Machine-learning estimates, not calculations

formula & functional & remark & work of separation [J/m²] \\
\hline
Fm-3m Ir(111) on C2/c YNbO4(010) & ML-estimated r²SCAN+rVV10 & this method failed a lab check: work of separation & 0.89 \\
hexagonal TiSe(10$\bar{1}$0)/hexagonal WN(0001) & ML-estimated r²SCAN+rVV10 & - & 3.24 \\
Cu3Au-type NbIr$_{3}$(111)/tetragonal Ti$_{2}$N(210) & ML-estimated r²SCAN+rVV10 & - & 4.68 \\
hexagonal V$_{2}$AlC(0001)/rhombohedral KPrO$_{2}$(10$\bar{1}$4) & ML-estimated r²SCAN+rVV10 & this method failed a lab check: work of separation & 0.95 \\
Fm-3m Rh(100) on R-3m RbNdO2(10-14) & ML-estimated r²SCAN+rVV10 & this method failed a lab check: work of separation & 1.33 \\
Al(001)/Li$_{3}$PO$_{4}$(010) & ML-estimated r²SCAN+rVV10 & this method failed a lab check: a work of adhesion's change between two substrates & 0.45 \\
P63/mcm Ti5Si3(10-11) on C2/m Lu2Si2O7(010) & ML-estimated r²SCAN+rVV10 & this method failed a lab check: work of separation & 2.44 \\
TiO$_{2}$(112) (I4$_{1}$/amd)/tetragonal BaMoO$_{4}$(001) & ML-estimated r²SCAN+rVV10 & - & 1.05 \\
cubic Si(100)/orthorhombic BaZnF$_{4}$(110) & ML-estimated r²SCAN+rVV10 & - & 1.25 \\
cubic LaRu$_{2}$(111)/cubic ZrIr$_{3}$(111) & ML-estimated r²SCAN+rVV10 & - & 3.9 \\
NaCl-type InTe(110)/chalcopyrite CuInTe$_{2}$(110) & ML-estimated r²SCAN+rVV10 & this method failed a lab check: work of separation & 0.66 \\
fluorite-type DyH$_{2}$(111)/monoclinic AlNbO$_{4}$(20$\bar{1}$) & ML-estimated r²SCAN+rVV10 & this method failed a lab check: work of separation & 1.08 \\
chalcopyrite CuInTe$_{2}$(001)/tetragonal MgF$_{2}$(100) & ML-estimated r²SCAN+rVV10 & - & 0.26 \\
R-3 Ba2BiSbO6(10-11) on R-3m Ca2Pt3O8(0001) & ML-estimated r²SCAN+rVV10 & - & 1.5 \\
trigonal Pr$_{2}$O$_{2}$S(0001)/rhombohedral Bi$_{2}$Te$_{3}$(0001) & ML-estimated r²SCAN+rVV10 & - & 0.35 \\
face-centered cubic Ag(111)/tetragonal VNi$_{3}$(112) & ML-estimated r²SCAN+rVV10 & - & 3.03 \\
P6/mmm MgB2(10-11) on P6/mmm TiB2(10-12) & ML-estimated r²SCAN+rVV10 & - & 3.03 \\
Im-3m Ta(110) on Pna21 BiInO3(010) & ML-estimated r²SCAN+rVV10 & this method failed a lab check: work of separation & 3.89 \\
rhombohedral Sb(0001)/hexagonal LaCu$_{2}$(10$\bar{1}$0) & ML-estimated r²SCAN+rVV10 & - & 1.78 \\
cubic PtAl(100)/1T-PtTe$_{2}$(0001) & ML-estimated r²SCAN+rVV10 & - & 1.16 \\
orthorhombic TiGe$_{2}$(010)/cubic Cs$_{2}$TeBr$_{6}$(111) & ML-estimated r²SCAN+rVV10 & this method failed a lab check: work of separation & 0.45 \\
tetragonal PtS(100)/cubic BaSe(100) & ML-estimated r²SCAN+rVV10 & - & 1.16 \\
Zr(0001)/MoB$_{2}$(01$\bar{1}$2) & ML-estimated r²SCAN+rVV10 & this method has passed no lab check, and failed one on pairs that react & 4.75 \\
rhombohedral NaLuS$_{2}$(10$\bar{1}$4)/B1 LiF(100) & ML-estimated r²SCAN+rVV10 & - & 0.46 \\
ζ-Fe2N-type W$_{2}$C(101)/orthorhombic K$_{2}$S$_{3}$(110) & ML-estimated r²SCAN+rVV10 & this method failed a lab check: work of separation & 2.26 \\
cubic SiGe(110)/orthorhombic AgCuS(010) & ML-estimated r²SCAN+rVV10 & - & 1.71 \\
hexagonal Co(10$\bar{1}$1)/chalcopyrite AgGaTe$_{2}$(110) & ML-estimated r²SCAN+rVV10 & this method failed a lab check: work of separation & 1.78 \\
P63/mmc Co(10-10) on Pbca PdSe2(001) & ML-estimated r²SCAN+rVV10 & this method failed a lab check: work of separation & 1.71 \\
P63/mmc Zn(0001) on Fddd Ag2SO4(111) & ML-estimated r²SCAN+rVV10 & this method failed a lab check: work of separation & 1.03 \\
tetragonal TiAl(001)/cubic La(100) & ML-estimated r²SCAN+rVV10 & - & 2.51 \\
orthorhombic perovskite GdGaO$_{3}$(001)/orthorhombic Au$_{2}$O$_{3}$(110) & ML-estimated r²SCAN+rVV10 & - & 2.92 \\
hexagonal Nb$_{2}$AlC(0001)/β-Ta$_{2}$N(0001) & ML-estimated r²SCAN+rVV10 & - & 6.09 \\